According to ML-r²SCAN, an orthorhombic Nb₉Mo₃C₃N₁₁(0 2 1) slab in Cmm2, no. 35 has a surface formation energy of 2.67 J/m^2. At the ML-r²SCAN level, a cubic SnSe(1 0 0) slab in Fm-3m, no. 225 shows a surface formation energy of 0.17 J/m^2.